ML-r²SCAN+U and HSE06 predicts that BGe$_{4}$Mn$_{4}$Na$_{6}$O$_{17}$ (I$\bar{4}$2d, No. 122) has a high-frequency dielectric constant ε$_{∞}$ of 2.82.
ML-DFT-HSE06 predicts that potassium calcium trichloride (P4/mbm, No. 127) has a high-frequency dielectric constant ε$_{∞}$ of 2.50.
ML-r²SCAN+U and HSE06 gives FeGa$_{4}$MgO$_{8}$ (Cm, No. 8) a high-frequency dielectric constant ε$_{∞}$ of 3.66.
ML-DFT-r2SCAN gives Al$_{2}$MgO$_{6}$Si (C2, No. 5) an optical dielectric constant calculated with r2SCAN of 2.91.
ML-DFT-r2SCAN predicts that AgRhS$_{2}$ (R3m, No. 160) has an optical dielectric constant calculated with r2SCAN of 14.0.
ML-DFT-r2SCAN predicts that Ba2HgSe3 (C2/c) has an optical dielectric constant calculated with r2SCAN of 6.20.
ML-DFT-HSE06 predicts that F$_{6}$GeNi (R$\bar{3}$, No. 148) has a high-frequency dielectric constant ε$_{∞}$ of 2.24.
ML-r²SCAN+U and PBEsol+U predicts that Cu$_{3}$Ga$_{4}$HoO$_{12}$ (Im$\bar{3}$, No. 204) has a high-frequency dielectric constant ε$_{∞}$ of 9.0.
ML-DFT-HSE06 gives Cl$_{4}$K$_{2}$Sr (Pbam, No. 55) a high-frequency dielectric constant ε$_{∞}$ of 2.37.
ML-DFT-HSE06 predicts that As$_{2}$Ba$_{2}$Mg$_{2}$O (C2/m, No. 12) has a high-frequency dielectric constant ε$_{∞}$ of 6.71.
ML-DFT-r2SCAN gives magnesium thioaluminate (P2$_{1}$, No. 4) an optical dielectric constant calculated with r2SCAN of 4.13.
ML-DFT-r2SCAN predicts that BaKP (P4/nmm, No. 129) has an optical dielectric constant calculated with r2SCAN of 5.86.